compound	symmetry	functional	remark	estimated Eg [eV]
K3Nd(PO4)2	P21/m	ML-GW (G0W0 from r²SCAN)	4f levels left out	8.45
AgCd2(PO4)2	I4cm	ML-HSE	-	2.04
Ba2Zr2O5	Imma	ML-HSE	-	0.00
P4H9F3	I212121	ML-HSE	-	5.10